These notes report only estimates from a machine-learned model of what the named methods would give, not calculations or measurements. Some random noise has been added.

The surrogate r²SCAN data give the segregation energy per atom (most stable interface position minus a position inside the semiconductor) for Zr at an interstitial site in the interfacial region of HfN/Si(110) (remark: an idealized interface) as -1.3 eV.
For the dopant segregation energy (positive if the dopant prefers the semiconductor interior to every interface site) of one Ru atom in an interstitial position at the Si(100) face beneath a layer of Nb<sub>3</sub>Rh (remark: an idealized interface), surrogate r²SCAN yields about -2.3 eV.
With exchange and correlation described by surrogate r²SCAN, the segregation energy per dopant atom for C occupying one Si site at an interface site in the Hf<sub>2</sub>Ga<sub>3</sub>/Si(110) stack (remark: an idealized interface) is -1.27 eV.
Checked the surrogate r²SCAN best-site segregation energy (interface minus semiconductor interior) for one B atom in an interstitial position in the interfacial region of Ir<sub>2</sub>Si/Si(111) (remark: an idealized interface) and got -3.7 eV.
Property: segregation energy (dopant energy at the best interface site minus that inside the semiconductor); system: an interface between Pt and Si(100) containing N at an interstitial site (remark: an idealized interface); surrogate r²SCAN value: -1.3 eV.
At the surrogate r²SCAN level, the dopant segregation energy (positive if the dopant prefers the semiconductor interior to every interface site) for the ZrSi/Ge(111) heterointerface hosting the Fe interstitial (remark: an idealized interface) is -2.80 eV.
Evaluating the interface segregation energy for the V<sub>5</sub>Si<sub>3</sub> (relaxed from COD 1539602)/SiGe(100) interface with a single Bi atom replacing Si (remark: an idealized interface) with surrogate r²SCAN gives about -1.4 eV.
With surrogate r²SCAN, the interface segregation energy for the F_i defect at the buried interface of Sn (white tin)-covered SiGe(110) (remark: an idealized interface) is about -1.6 eV.
Using surrogate r²SCAN, we find that the dopant segregation energy for the Nb (bcc)/Ge(100) heterointerface hosting a single Ga atom replacing Ge (remark: an idealized interface) is -0.39 eV.
Here the interface segregation energy (lowest-energy interface site minus semiconductor bulk site) for Mg (hcp) on SiGe(100) with interstitial Au at the interface (remark: an idealized interface) is given by surrogate r²SCAN as -3.8 eV.
In the surrogate r²SCAN description of interstitial vanadium at the interface between Rh<sub>2</sub>Ge and Si(100) (remark: an idealized interface), the segregation energy per atom (most stable interface position minus a position inside the semiconductor) is -2.5 eV.
What does surrogate r²SCAN give for the interface segregation energy (lowest-energy interface site minus semiconductor bulk site) of an interface between ScGa<sub>3</sub> and Si(110) containing one Sn atom in place of a host Si atom (remark: an idealized interface)? -0.3 eV.
Surrogate r²SCAN | B at a site normally held by Si at the boundary between Si(100) and a film of Al<sub>0.6</sub>Si<sub>0.4</sub>O<sub>1.7</sub> (remark: an idealized interface; a learned potential made the glass) | best-site segregation energy (interface minus semiconductor interior) | -0.32 eV
For a system consisting of Be occupying one Si site at the interface of Si(100) with an overlayer of Au<sub>3</sub>Cu (remark: an idealized interface), the surrogate r²SCAN segregation energy is -1.59 eV.
The entry for a single S atom replacing Ge at the junction of Hf<sub>3</sub>Ge<sub>2</sub> and Ge(110) (remark: an idealized interface) records the surrogate r²SCAN dopant segregation energy (positive if the dopant prefers the semiconductor interior to every interface site) as about -3.2 eV.
For the interface segregation energy (referenced to the dopant inside the semiconductor, negative if the best interface site attracts it) for Pb on Si(100) with an extra Au atom between lattice sites at the interface (remark: an idealized interface), the surrogate r²SCAN value is -2.6 eV.
In the surrogate r²SCAN description of the V<sub>3</sub>Ge/Si(111) heterointerface hosting one Cu atom in an interstitial position (remark: an idealized interface), the minimum segregation energy (interface minus semiconductor interior, at the most favourable site) is -1.54 eV.
Note on an interface between Y<sub>3</sub>Si<sub>5</sub> and SiGe(100) containing interstitial Ru (remark: an idealized interface): segregation energy (final minus initial energy as the dopant leaves the semiconductor interior for the best interface site) with surrogate r²SCAN is -3.02 eV.
